Predictions of a model fitted to DFT for real and hypothetical materials (not calculations).

## amorphous Hf77Se23 oxide
ML-r2SCAN meta-GGA results
remark: a learned potential made the glass
static relative permittivity: 16.5

## SrHgGeS4 (P61, hexagonal), neutral point defect V_S, S-rich
ML-r2SCAN+rVV10 results
defect formation enthalpy ΔH_f: 1.46 eV